Formula, Symmetry, Functional, Effective mass (holes) [m_e]
AcGa2SnI8Br, "R3, No. 146", ML-r2SCAN+rVV10, 1.8
K2ZnGe, "Cmcm, No. 63", ML-r2SCAN meta-GGA, 1.1
Ba3BiRuAmO9, "Cc, No. 9", ML-r2SCAN meta-GGA, 5
C10H10Br2Cl6As2Sn, "P21/c, No. 14", ML-r2SCAN+rVV10, 5
WOTe7Cl5, Pcca, ML-r2SCAN+rVV10, 3.1
Rb2Ga3BI2O15, P312, ML-r2SCAN meta-GGA, 19
LaCd3Sb3, "P63/m, No. 176", ML-r2SCAN+rVV10, 0.29
LiH2SeI, "Pmma, No. 51", ML-r2SCAN+rVV10, 1.0
C7H14ClBr10O6Gd, "P-1, No. 2", ML-r2SCAN+rVV10, 9
Ga4LaNp3S12, "Im-3m, No. 229", ML-r2SCAN meta-GGA, 3
C10H16BrN3, "Cc, No. 9", ML-r2SCAN+rVV10, 11
PbCoPuO6, "P-31c, No. 163", ML-r2SCAN+U, 2.8